Estimates from a network trained on simulations for materials that may not exist.

Calculations on triclinic Ga2Bi5Pb3C2N3O25 (P-1) with ML-r2SCAN+rVV10 shifted to the HSE06 gap yield an α_direct at λ = 589 nm of 0 per μm. With ML-r2SCAN, we obtain for orthorhombic IrRhGe2 (Pmc2_1) a bare conduction-electron plasma energy E_p of 3.7 eV. With ML-r2SCAN + spin-orbit coupling, we obtain for triclinic C10H7F3N2Ag2Fe (P-1) a magnitude of the valence-band spin splitting of 0.0 meV. With ML-r2SCAN+rVV10, we obtain for Ca2AlIn3 (P3m1) an E_coh per atom of 3.2 eV/atom. Calculations on AmMgAl7 (P-6m2) with ML-r2SCAN yield an Im ε_inter at ħω = 0.5 eV of 142. With ML-r2SCAN, we obtain for orthorhombic TcCo2Pt (Cmcm) a smallest principal Drude plasma energy ħω_p of 2.7 eV. Calculations on tetragonal Sr5Ge2Sb (I4/mcm) with ML-r2SCAN yield a C33 of 52 GPa. With ML-r2SCAN, we obtain for orthorhombic Cr4Mn (Fmmm) a density of states at the Fermi level of 0.64 per eV per atom. Calculations on tetragonal ordered Rb0.25K0.75TaO3 (P4/mmm) with ML-r2SCAN yield an effective mass of electrons in the (001) plane of 0.4 m_0. Calculations on orthorhombic BeZn3S4 (Imm2) (at T = 300 K) with ML-r2SCAN+rVV10 yield a percentage share of four-phonon interactions in the scattering of heat-conducting phonons of 9. Calculations on Cmcm ScGe(111) on Cmcm Al2TiO5(010) with ML-r2SCAN+rVV10 yield an interfacial dipole energy of -0.9 eV. Calculations on Ga_Ta in monoclinic GaTaO4 (C2/m) (optimal growth conditions for forming the defect) with ML-r2SCAN with HSE06 band edges (remark: further charges may be stable) yield a defect formation energy ΔH_D,q (q = 0, E_F = E_V) of 3.7 eV.